Estimates for ideal, clean interfaces

Task: estimate the ML-estimated r²SCAN+rVV10 result for tetragonal In (001) grown on cubic ScNi2 (110).
Answer: interfacial work of separation 2.91 J m⁻²

Task: estimate the ML-estimated r²SCAN+rVV10 result for hexagonal Hf (10-10) grown on orthorhombic MgSiN2 (010) (remark: this method failed a lab check: work of separation).
Answer: interfacial work of separation 2.76 J m⁻²